Estimates, from a fitted model

Columns: ML-estimated formation enthalpy [eV/at.]; ML-estimated volume per atom V₀ [Å³]; ML-estimated bulk modulus K [GPa]
BOF: -2.82 11.22 16
Na2SeS4: -0.61 24.1 18
Y$_{2}$BiClO$_{4}$: -2.91 16.08 80
La$_{3}$Ga$_{11}$: -0.55 20.6 74
In$_{2}$Os: 0.01 19.15 140
NaSiClSn: -0.75 26.1 33
MgI$_{4}$: -0.71 38.5 14
P6/mmm LiHg2: -0.33 19.85 38
TePF$_{9}$: -2.41 14.96 13
GdSc: -0.12 28.5 46
Ca$_{2}$Sc$_{2}$Te$_{2}$S$_{3}$: -2.02 25.7 50
BH$_{4}$B$_{3}$: -0.08 10.14 10
Cu$_{51}$Yb$_{14}$: -0.17 15.26 90
I6K2Sn: -0.97 41.7 11
Mg$_{3}$ZnSe$_{4}$: -1.33 25.1 54
VCoF$_{8}$: -2.46 12.96 19
CaAl: -0.30 26.8 40
Fe4Mn11: -0.05 12.15 120
GdCrSeO$_{6}$: -2.18 11.99 140
Na$_{2}$H$_{4}$O$_{3}$ (#59): -1.38 9.69 18
OW: -1.13 11.25 270
Cs$_{2}$RuBr$_{6}$: -1.23 33.7 12
Ag$_{2}$WO$_{3}$: -1.20 13.68 100
SbRhPb4O8: -1.25 15.06 77
K$_{2}$Tl$_{2}$Pd$_{3}$Cl$_{14}$: -1.04 26.7 16
PbSn: -0.04 29.5 45
AgSc(SO$_{3}$)$_{2}$: -1.86 14.08 42
Fe$_{3}$RhO$_{6}$: -1.53 10.22 210
AlOF: -3.73 9.65 160
Cs2KNdCl6: -2.48 35.6 18
CaFeGe: -0.41 19.83 69
NiO$_{5}$Ti$_{2}$: -2.77 10.81 180